Ni$_{15}$AgSi$_{8}$ [I$\bar{4}$m2, No. 119] / ML-r²SCAN / bulk modulus: 208 GPa
ScSb [P6$_{3}$mc, No. 186], Sn$_{Sc}$ / ML-HSE06 (remark: further charges may be stable) / (+/0) thermodynamic transition level above the valence band edge: 0.57 eV